Machine-learning estimates, not calculations

ML-HSE06 predicts that As on In's site next to interstitial Cu in zinc-blende InP has a reaction energy gain for As_In(0) + Cu_i(+1) → As_In–Cu_i(+1) of 0.53 eV.
ML-estimated HSE06 gives Fe on Al's site next to Mo on Al's site in zinc-blende AlAs a binding energy (positive if they attract) (Fe_Al(-1) + Mo_Al(0) → Fe_Al–Mo_Al(-1)) of 0.25 eV.
ML-HSE06 gives the Li_Ga-Re_Ga pair in wurtzite GaN a binding energy (positive if they attract) (Fermi level at the valence band's top) of 1.27 eV.
estimated HSE06 gives Sc occupying one Ga site as a nearest neighbour of a single C atom replacing Ga in zinc-blende GaP [F-43m] a binding energy of the complex formed via C_Ga(+1) + Sc_Ga(0) → C_Ga–Sc_Ga(+1) of 0.24 eV.
ML-HSE06 gives a H interstitial beside Na at a Ga site in β-Ga2O3 a charge-conserving binding energy for Na_Ga(0) + H_i(+1) → Na_Ga–H_i(+1) of 0.83 eV.
surrogate HSE06 predicts that the nearest-neighbour pair of Sn on the Si sublattice and B occupying one Si site in 3C-SiC [F-43m] has a binding energy (positive if they attract) (B_Si(0) + Sn_Si(0) → B_Si–Sn_Si(0)) of 0.23 eV.
estimated HSE06 predicts that a complex of a nitrogen atom occupying a sulfur site and phosphorus replacing a molybdenum atom in bulk 2H-MoS2 has a binding energy (attraction positive) for N_S(0) + P_Mo(0) → N_S–P_Mo(0) of 0.43 eV.
ML-predicted HSE06 predicts that the As_Ge-Ga_Si pair in zinc-blende SiGe (an ordered alloy) has a neutral complex dissociation energy of 1.72 eV.
ML-estimated HSE06 gives a nearest-neighbor pair of P in place of one Ti atom and Al replacing a Ti atom in anatase TiO2 a charge-conserving binding energy for Al_Ti(+1) + P_Ti(+1) → Al_Ti–P_Ti(+2) of 0.44 eV.
ML-estimated HSE06 gives Mo substituting for In immediately neighbouring Ti substituting for In in bixbyite In2O3 [Ia-3] a charge-conserving binding energy for Mo_In(+2) + Ti_In(+1) → Mo_In–Ti_In(+3) of -0.54 eV.
surrogate HSE06 predicts that Sr on the La sublattice paired with interstitial F at nearest-neighbour distance in rhombohedral LaAlO3 has a binding energy of the pair in charge state +1 of 0.71 eV.
ML-estimated HSE06 predicts that a complex of In in place of one Hf atom and a K_i interstitial in monoclinic HfO2 has a charge-conserving binding energy for In_Hf(-1) + K_i(+1) → In_Hf–K_i(0) of 0.54 eV.